| Formula | Space group | Case | Functional | Remark | Result |
|---|---|---|---|---|---|
| (110)-oriented orthorhombic Hf8 Nb4 Sn3 Zn1 surface | Cmmm, #65 | - | ML-r2SCAN | - | adsorption energy of S by r2SCAN -3.71 eV |
| orthorhombic Ag1 Bi1 Cs2 Se4 | Fddd, #70 | - | ML-HSE06 | - | estimated band gap 1.15 eV |
| trigonal Al1 As1 O4 | P3₁21, #152 | nitrogen replacing oxygen | ML-r2SCAN with HSE06 band edges | further charges may be stable | transition level above valence band (0/-1) 3.71 eV |
| non-crystalline SrN (atomic ratio Sr:N = 45:55) | - | - | ML-r2SCAN | a learned potential made the glass | density 4.14 g/cm³ |
| monoclinic HfS₃(001) covered by CsCl-type HoRh(100) | - | - | ML-r2SCAN+rVV10 with HSE06 band edges | this method failed a lab check; 4f levels left out | electron barrier -0.01 eV |
| monoclinic As2 Ba1 S6 Sr2 | Cc, #9 | silicon replacing arsenic | ML-r2SCAN+rVV10 with HSE06 band edges | further charges may be stable | transition level above valence band (0/-1) 1.48 eV |
| (010)-oriented orthorhombic Fe5 Hf6 Tc1 surface | Immm, #71 | - | ML-r2SCAN | - | work function 4.42 eV |
| hexagonal ZnO(10-10) covered by cubic CoSi₂(110) | - | - | ML-r2SCAN+rVV10 with HSE06 band edges | this method failed a lab check | electron barrier -0.01 eV |
| monoclinic C₁₂H₁₄I₂N₂Zn | C2/c, #15 | - | ML-r2SCAN+rVV10 | - | hole mass 4.6 m_e |
| non-crystalline Hf–Si–Ta–O (16.8 at.% Hf, 9.7 at.% Si, 5.8 at.% Ta and 67.6 at.% O) | - | - | ML-r2SCAN with HSE06's shift | a learned potential made the glass; this method failed a lab check | estimated Tauc gap 5.19 eV |
| Np4Zr5 | R-3m | (11-26) surface | ML-r2SCAN | - | work function 3.40 eV |
| (001)-oriented orthorhombic Na1 O4 Si1 Y1 surface | Pnma, #62 | - | ML-r2SCAN | - | ionization energy 5.79 eV |
| trigonal Cs1 Pb1 Sb1 | P3m1, #156 | temperature: 300 | ML-r2SCAN | - | mean lattice thermal conductivity with one isotope of each element at 300 K by the Boltzmann equation in r2SCAN 0.98 W/(m K) |
| orthorhombic Hf1 O6 Ti4 | Cmcm, #63 | - | ML-PBEsol | - | phonon-limited resistivity at 300 K 75 μΩ cm |
| HfIr3 on ZnO(0001) | - | - | ML-r2SCAN | - | interface energy -0.52 J/m² |
| non-crystalline Si–B–Al–Zr–O (19.3 at.% Si, 10 at.% B, 4.3 at.% Al, 2.1 at.% Zr and 64.3 at.% O) | - | - | ML-r2SCAN+rVV10 | a learned potential made the glass | formation energy -2.91 eV/atom |
| tetragonal Cd1 Li2 S4 Si1 | I-42m, #121 | 300 K | ML-r2SCAN | - | isotopically pure lattice thermal conductivity 7.0 W/(m K) |
| orthorhombic La3 Lu1 O6 | P222₁, #17 | - | ML-r2SCAN | - | hole mass 5.4 m_e |
| argyrodite-type Ag₇TaS₆ | Pc, #7 | tungsten replacing tantalum | ML-r2SCAN with HSE06 band edges | further charges may be stable | transition level above valence band (+1/0) 1.28 eV |
| amorphous Ge9Se91 | - | - | ML-r2SCAN+rVV10 | a learned potential made the glass | density 4.18 g/cm³ |
| TiO₂(101) [P4₂/mnm] with a body-centered cubic Na(100) overlayer | - | - | ML-r2SCAN+rVV10 | this method failed a lab check | work of separation 1.03 J/m² |
| (001)-oriented monoclinic Ga3 N3 Ti4 Zr2 surface | C2/c, #15 | - | ML-r2SCAN | - | work function 3.81 eV |
| I41md TaAs(101) on Fd-3m LaPt2(110) | - | - | ML-r2SCAN+rVV10 | this method failed a lab check | work of separation 2.96 J/m² |
| amorphous La71Zn17Sn6Zr6 oxide | - | - | ML-r2SCAN | a learned potential made the glass | static dielectric constant 24.3 |